Estimated by a model fitted to DFT

## β-Ga2O3 in C2/m, interstitial Be directly beside an extra H atom between lattice sites
ML-estimated HSE06 results
stabilization energy of the pair in Be_i(0) + H_i(+1) → Be_i–H_i(+1): 0.45 eV

## monoclinic HfO2 in P21/c, Te-on-O substitution immediately neighbouring Nb on the Hf sublattice
ML-estimated HSE06 results
remark: shallow levels aren't counted
ε(0/-1) above the valence band maximum: 4.29 eV

## monoclinic ZrO2, complex of substitutional phosphorus on the zirconium sublattice and a vacancy on the zirconium site
ML-predicted HSE06 results
remark: shallow levels aren't counted
+1/0 level, VBM-referenced: 1.64 eV

## bcc W, vacancy-assisted F on W sites (with V_W)
ML-predicted r2SCAN results
diffusion barrier: 1.57 eV

## 3C-SiC in F-43m, first-neighbour pair formed by one O atom in place of a host Si atom and an extra Ni atom between lattice sites
surrogate HSE06 results
binding energy of the complex formed via O_Si(+1) + Ni_i(+1) → O_Si–Ni_i(+2): 1.05 eV

## 2H-WS2, Mo on W's site next to Sn on W's site
ML-estimated HSE06 results
remark: shallow levels aren't counted
-1/-2 charge-state transition energy above the VBM: 0.6 eV

## wurtzite AlN, nearest-neighbour configuration of a single C atom replacing N and one Cl atom in an interstitial position
ML-estimated HSE06 results
energy lowering upon pairing, C_N(+1) + Cl_i(+1) + h⁺ → C_N–Cl_i(+3): 1.22 eV

## zinc-blende GaSb, Sb interstitial beside substitutional Lu on the Ga sublattice
ML-HSE06 results
defect-pair binding energy for Lu_Ga(0) + Sb_i(+1) → Lu_Ga–Sb_i(+1): 0.26 eV

## anatase TiO2 in I41/amd, first-neighbour pair formed by the Zn-on-Ti substitution and Zn substituting for Ti
ML-predicted HSE06 results
remark: shallow levels aren't counted
ε(+2/+1) − E_V: 0.56 eV

## zinc-blende GaP in F-43m, In_Ga-Zn_Ga complex
ML-predicted HSE06 results
binding energy for E_F pinned at the conduction band's bottom: 0.01 eV

## diamond cubic Si in Fd-3m, V_Si-Mn_i pair
ML-estimated HSE06 results
neutral complex dissociation energy: 3.11 eV

## θ-Al2O3, single Zr atom replacing Al immediately neighbouring Hf substituting for Al
ML-estimated HSE06 results
remark: shallow levels aren't counted
-1/-2 level, VBM-referenced: 6.33 eV

## 2H-WSe2 in P63/mmc, complex of O at a site normally held by Se and substitutional Ta on the W site at nearest-neighbour separation
ML-predicted HSE06 results
fixed-charge binding energy (q = -1): 0.27 eV

## cubic ZnS, C-on-S substitution in the first coordination shell of the Cl interstitial
ML-HSE06 results
fixed-charge binding energy (q = +1): 1.53 eV

## quartz-type GeO2, vacant O site beside Ni replacing a Ge atom
ML-HSE06 results
binding energy when E_F lies at mid-gap: 3.11 eV

## CuAu-I ordered InGaAs2, interstitial Cl beside Si on the In site, an ordered alloy
ML-HSE06 results
energy lowering upon pairing, Si_In(+1) + Cl_i(+1) → Si_In–Cl_i(+2): 0.08 eV